Machine-learning estimates, not calculations

YSi₂(11-20) (P6/mmm)/CoAl(100) (Pm-3m) interface; estimated r2SCAN+rVV10; interfacial work of separation 4.87 J/m2
SrPd₂(110) (Fd-3m)/PrPt₂(110) (Fd-3m) interface; estimated r2SCAN+rVV10; interfacial work of separation 3.23 J/m2
Hf₂S(10-10) (P6₃/mmc)/PbI₂(0001) (P6₃mc) [4H polytype] interface; estimated r2SCAN+rVV10 (remark: this method failed a lab check: work of separation); interfacial work of separation 0.76 J/m2
Sc₂C(0001) (P-3m1)/MgB₂(0001) (P6/mmm) interface; estimated r2SCAN+rVV10; interfacial work of separation 4.66 J/m2
VP(10-10) (P6₃/mmc)/ThIr₅(0001) (P6/mmm) interface; estimated r2SCAN+rVV10; interfacial work of separation 4.28 J/m2
Nb₂C(100) (Pnma)/TmN(100) (Fm-3m) interface; estimated r2SCAN+rVV10 (remark: this method failed a lab check: work of separation); interfacial work of separation 2.69 J/m2
Pm-3m YZn(100) on Pm-3m TiRe(100); estimated r2SCAN+rVV10; interfacial work of separation 4.11 J/m2
Fm-3m Pt(110) on P-3m1 SrZn2P2(10-11); estimated r2SCAN+rVV10 (remark: this method failed a lab check: work of separation); interfacial work of separation 2.78 J/m2
BaPd(010) (Cmcm)/GaO₂H(100) (Pnma) interface; estimated r2SCAN+rVV10 (remark: this method failed a lab check: work of separation); interfacial work of separation 0.84 J/m2
YB₂(11-20) (P6/mmm)/Ta₃S₂(010) (Aem2) interface; estimated r2SCAN+rVV10; interfacial work of separation 1.47 J/m2
Ag(001)–YTaO₄(010) interface; estimated r2SCAN+rVV10 (remark: this method failed a lab check: a work of adhesion's change between two substrates); interfacial work of separation 0.63 J/m2
HgI₂(001) (P4₂/nmc)/SrZrN₂(10-14) (R-3m) interface; estimated r2SCAN+rVV10; interfacial work of separation 0.5 J/m2